Machine-learning estimates, not calculations

formula & functional & remark & ideal work of separation [J m⁻²] \\
\hline
Fd-3m YPt2(110) on R-3m NaLuS2(10-14) & estimated r2SCAN+rVV10 & this method failed a lab check: work of separation & 1.6 \\
CuAu (101) deposited on SrMoO3 (110) & estimated r2SCAN+rVV10 & this method has passed no lab check, and failed one on pairs that react & 1.25 \\
BaTe (100) (Fm-3m) deposited on RbDyS2 (0001) (R-3m) & estimated r2SCAN+rVV10 & - & 0.16 \\
Pt3Ge2 (100) (Pnma) deposited on TiRe (111) (Pm-3m) & estimated r2SCAN+rVV10 & - & 4.67 \\
Hf3Te2 (001) (I4/mmm) deposited on PrMg (100) (Pm-3m) & estimated r2SCAN+rVV10 & - & 1.1 \\
CoPt (100) (P4/mmm) deposited on TiO2 (112) (I41/amd) & estimated r2SCAN+rVV10 & this method failed a lab check: work of separation & 1.18 \\
ZrSi (010) (Cmcm) deposited on LaGa2 (0001) (P6/mmm) & estimated r2SCAN+rVV10 & - & 2.31 \\
ZrRh3 (111) (Pm-3m) deposited on Te2O5 (001) (P21) & estimated r2SCAN+rVV10 & this method failed a lab check: work of separation & 1.99 \\
Fm-3m PtIn2(111) on Pm-3m SrHg(110) & estimated r2SCAN+rVV10 & - & 1.54 \\
F-43m ScPdSb(110) on Fm-3m SrS(100) & estimated r2SCAN+rVV10 & - & 0.81 \\
P42/mnm RuO2(110) on Fm-3m LaSe(100) & estimated r2SCAN+rVV10 & - & 3.45 \\
Co (110) (Fm-3m) deposited on BaNbO3 (110) (Pm-3m) & estimated r2SCAN+rVV10 & - & 1.96 \\